Machine-learning estimates, not calculations

β-Ga2O3, nearest-neighbour pair of the Na-on-Ga substitution and an extra Cr atom between lattice sites
functional: ML-estimated HSE06
remark: shallow levels aren't counted
transition level above valence band (+2/+1): 0.83 eV

wurtzite GaN, F interstitial [+1]
functional: ML-predicted HSE06
hopping barrier for long-range diffusion: 2.34 eV

zinc-blende SiC, nearest-neighbour pair of Ga at a site normally held by C and C on the Si sublattice
functional: ML-HSE06
pair binding energy for a Fermi level at mid-gap: 1.94 eV

tetragonal rutile SnO2, magnesium at a tin site next to interstitial potassium
functional: surrogate HSE06
fixed-charge binding energy for Mg_Sn(0) + K_i(+1) → Mg_Sn–K_i(+1): 0.72 eV

HfZrO4 in Pc, Ga on Hf's site next to Si on Zr's site, an ordered alloy
functional: ML-HSE06
binding energy (positive if they attract) (Ga_Hf(-1) + Si_Zr(0) → Ga_Hf–Si_Zr(-1)): 0.49 eV

monoclinic HfO2, complex formed by interstitial vanadium and interstitial Na
functional: estimated HSE06
binding energy (positive if they attract) (Fermi level at the host's own trapped hole's level): -0.41 eV

rock-salt MgO, Sn-on-Mg substitution and a single Sr atom replacing Mg side by side
functional: ML-estimated HSE06
binding energy evaluated at the valence band's top: -0.15 eV

zircon-type ZrSiO4, Ga substituting for Zr paired with Lu substituting for Zr
functional: ML-HSE06
remark: shallow levels aren't counted
0/-1 thermodynamic level (from VBM): 0.81 eV

ZnSe in F-43m, Ni migration by the interstitial mechanism, zinc-blende, charge +2
functional: surrogate r2SCAN
migration energy: 0.53 eV

wurtzite ZnO in P63mc, B on Zn's site next to interstitial F
functional: ML-estimated HSE06
remark: shallow levels aren't counted
+1/0 level relative to the VBM: 0.4 eV

Ge in Fd-3m, Ge-site W with an adjacent Ge vacancy in charge state 0, diamond-cubic
functional: estimated HSE06
activation energy for migration: 1.91 eV

BN, Ca atom at an interstitial site [+2], zinc-blende
functional: surrogate HSE06
diffusion barrier: 2.07 eV